Within ML-r2SCAN+rVV10 with HSE06 band edges, the PdBi2/PtTe2 monolayer junction (remark: this method failed a lab check) is found to have a ΦBn of 0.54 eV. Within ML-DFT (r2SCAN), NaBiW2O8 (C2/m) is found to have an electron effective mass of 2.15 m_0. Al(111) on top of IrF3(0001), lattice match 2 was studied in ML-r2SCAN+rVV10 (remark: this method failed a lab check), where its work per unit area to separate the interface into two free surfaces equals 3.89 J m-2. Within ML-DFT (r2SCAN), the Au2Ga/InAlP2(110) metal-semiconductor junction is found to have an interface energy E_int of 0.42 J m-2. NaRuIr2O8 (P2_1, no. 4) was studied in ML-r2SCAN+U, where its ΔEf equals -1.07 eV atom⁻¹. amorphous Sn75Ga17Mg8 oxide was studied in ML-r2SCAN+rVV10 (remark: a learned potential made the glass), where its ΔE_form equals -1.85 eV atom⁻¹. Interstitial H in NaLi6TaO6 (R-3m) was studied in ML-DD-RSH-CAM (remark: further charges may be stable), where its (-1/0) charge transition level above the VBM equals 5.93 eV. RhGePt2 (P4/mmm, no. 123) was studied in ML-PBEsol with spin–orbit coupling, where its room-temperature resistivity equals 34.8 uOhm cm. A dilute Mn solute in Ca (Im-3m) was studied in ML-DFT (r2SCAN), where its solution enthalpy referenced to the pure solute element equals 0.73 eV. Within ML-DFT (r2SCAN), amorphous Ge37In19Te30Se14 (remark: a learned potential made the glass) is found to have a static relative permittivity of 28.9. MgZnTe2 (Pnma) was studied in ML-r2SCAN+rVV10, where its average lattice thermal conductivity κL at 300 K without isotope scattering (Boltzmann transport equation, r2SCAN) equals 2.60 W/mK. A Cl atom occupying an O lattice site (Cl_{O}) in orthorhombic Sc2Mo3O12 was studied in ML-r2SCAN with HSE06 band edges (remark: further charges may be stable), where its (0/+1) charge transition level above the VBM equals 3.92 eV.